Predictions of a model fitted to DFT for real and hypothetical materials (not first-principles results):

ML-DFT (r2SCAN) predicts that Y₄Mg₅Zr (space group P4/mmm, tetragonal) has a modulus of elasticity in shear of 26.8 GPa.
ML-DFT (r2SCAN) gives Ba₃GeSn₇ (space group P4/mbm, tetragonal) a modulus of elasticity in shear of 18.9 GPa.
ML-DFT (r2SCAN) gives LaZrMnAl3 (space group P63mc) a modulus of elasticity in shear of 63 GPa.
ML-DFT-PBEsol gives TiPtGa₂ (space group P2₁/m, monoclinic) a modulus of elasticity in shear of 59 GPa.